Surrogate-model predictions

crystal	theory	remark	work of separation W_sep [J m⁻²]
AuSn4(010)/NbB2(0001) junction	ML-estimated r²SCAN+rVV10	-	3.37
ZrN(100)/Ho(0001) junction	ML-estimated r²SCAN+rVV10	-	2.28
ZrTe2(0001)/ZrGe(001) junction	ML-estimated r²SCAN+rVV10	-	1.03
NbTe4(111)/CaMg2Bi2(10-11) junction	ML-estimated r²SCAN+rVV10	this method failed a lab check: work of separation	0.47
GaP(110)/KZnF3(100) junction	ML-estimated r²SCAN+rVV10	-	0.97
Pb(111)/ScS(100) junction	ML-estimated r²SCAN+rVV10	-	0.7
PtCoO2(0001)/Ge2As2Te5(0001) junction	ML-estimated r²SCAN+rVV10	this method failed a lab check: work of separation	3.08
BeTe(110)/Si(111) junction	ML-estimated r²SCAN+rVV10	-	1.19
Pt2Ge3(100)/Ge(111) junction	ML-estimated r²SCAN+rVV10	this method failed a lab check: work of separation	2.11
P4/mbm Mo3B2(110) on P63mc BeO(11-20)	ML-estimated r²SCAN+rVV10	this method failed a lab check: work of separation	1.47
NdCd(110)/Sr2GeSe4(010) junction	ML-estimated r²SCAN+rVV10	this method failed a lab check: work of separation	1.33
TbMg(110)/Mg2Si(111) junction	ML-estimated r²SCAN+rVV10	this method failed a lab check: work of separation	1.22
Cu2O(110)/HgI2(001) junction	ML-estimated r²SCAN+rVV10	-	0.77
Pt(111)/CaAg(001) junction	ML-estimated r²SCAN+rVV10	-	3.26
Pb(001) bonded to TiC(110)	ML-estimated r²SCAN+rVV10	this method has passed no lab check, and failed one on pairs that react	1.91
Pm-3n V3Si(111) on I4/mmm TaNi2(110)	ML-estimated r²SCAN+rVV10	-	4.29